Surrogate-model predictions

Calculations on hafnium pentatelluride (010) grown on tin (101) with ML-estimated r2SCAN+rVV10 yield a work per unit area to separate the interface into two free surfaces of 0.35 J m⁻².

With ML-estimated r2SCAN+rVV10, we obtain for magnesium diboride (10-10) grown on LaCd (111) a work per unit area to separate the interface into two free surfaces of 2.99 J m⁻².

Calculations on zirconium monotelluride (11-20) grown on platinum (111) with ML-estimated r2SCAN+rVV10 yield a work per unit area to separate the interface into two free surfaces of 3.5 J m⁻².

With ML-estimated r2SCAN+rVV10, we obtain for Bi₂OS₂ (001) grown on calcium oxide (100) a work per unit area to separate the interface into two free surfaces of 0.42 J m⁻².

Calculations on Pm-3m HoTl(110) on R-3 Mo3Te4(10-11) with ML-estimated r2SCAN+rVV10 yield a work per unit area to separate the interface into two free surfaces of 1.56 J m⁻².

With ML-estimated r2SCAN+rVV10, we obtain for gadolinium niobate (010) grown on SrZn₂P₂ (0001) a work per unit area to separate the interface into two free surfaces of 0.75 J m⁻².

Calculations on actinium dihydride (110) grown on silver gallium selenide (101) with ML-estimated r2SCAN+rVV10 (remark: this method failed a lab check: work of separation) yield a work per unit area to separate the interface into two free surfaces of 1.48 J m⁻².

With ML-estimated r2SCAN+rVV10, we obtain for aluminum (111) grown on tellurium trioxide (10-11) (remark: this method failed a lab check: work of separation) a work per unit area to separate the interface into two free surfaces of 5.74 J m⁻².

Calculations on R-3m PdCoO2(0001) on P42/mnm TiO2(100) with ML-estimated r2SCAN+rVV10 (remark: this method failed a lab check: work of separation) yield a work per unit area to separate the interface into two free surfaces of 1.73 J m⁻².

Calculations on Fd-3m MgCu2(100) on F-43m BAs(110) with ML-estimated r2SCAN+rVV10 (remark: this method failed a lab check: work of separation) yield a work per unit area to separate the interface into two free surfaces of 2.19 J m⁻².

With ML-estimated r2SCAN+rVV10, we obtain for Pnma NiGe(001) on I-42m Cu2HgGeS4(001) (remark: this method failed a lab check: work of separation) a work per unit area to separate the interface into two free surfaces of 1.03 J m⁻².

Calculations on titanium trialuminide (001) grown on scandium monogermanide (111) with ML-estimated r2SCAN+rVV10 yield a work per unit area to separate the interface into two free surfaces of 2.53 J m⁻².

Calculations on calcium oxide (100) grown on SrZrN₂ (10-14) with ML-estimated r2SCAN+rVV10 yield a work per unit area to separate the interface into two free surfaces of 1.79 J m⁻².

With ML-estimated r2SCAN+rVV10, we obtain for ZrIr₃ (110) grown on lead telluride (100) (remark: this method failed a lab check: work of separation) a work per unit area to separate the interface into two free surfaces of 2.44 J m⁻².

Calculations on tantalum disilicide (10-10) grown on bismuth indate (010) with ML-estimated r2SCAN+rVV10 (remark: this method failed a lab check: work of separation) yield a work per unit area to separate the interface into two free surfaces of 2.66 J m⁻².

With ML-estimated r2SCAN+rVV10, we obtain for NbRh₃ (100) grown on gallium selenide (0001) [P6₃/mmc] (remark: this method failed a lab check: work of separation) a work per unit area to separate the interface into two free surfaces of 1.33 J m⁻².

Calculations on bismuth sulfide (100) grown on rubidium selenide (110) with ML-estimated r2SCAN+rVV10 yield a work per unit area to separate the interface into two free surfaces of 0.45 J m⁻².

Calculations on indium (101) grown on antimony (0001) with ML-estimated r2SCAN+rVV10 yield a work per unit area to separate the interface into two free surfaces of 0.5 J m⁻².

Calculations on I41md NbAs(101) on P-3m1 Sc2C(10-10) with ML-estimated r2SCAN+rVV10 yield a work per unit area to separate the interface into two free surfaces of 2.57 J m⁻².

Calculations on scandium monogermanide (010) grown on Ru₅Si₃ (110) with ML-estimated r2SCAN+rVV10 yield a work per unit area to separate the interface into two free surfaces of 3.91 J m⁻².

With ML-estimated r2SCAN+rVV10, we obtain for Fm-3m PtSn2(110) on P63/mmc Ru2B3(10-10) a work per unit area to separate the interface into two free surfaces of 2.27 J m⁻².

With ML-estimated r2SCAN+rVV10, we obtain for pentatungsten trisilicide (101) grown on Ba₃P₂O₈ (0001) (remark: this method failed a lab check: work of separation) a work per unit area to separate the interface into two free surfaces of 0.79 J m⁻².

Calculations on ZrIr₃ (100) grown on tungsten diselenide (0001) with ML-estimated r2SCAN+rVV10 (remark: this method failed a lab check: work of separation) yield a work per unit area to separate the interface into two free surfaces of 1.58 J m⁻².

With ML-estimated r2SCAN+rVV10, we obtain for pentamolybdenum trisilicide (100) grown on lithium (100) a work per unit area to separate the interface into two free surfaces of 2.35 J m⁻².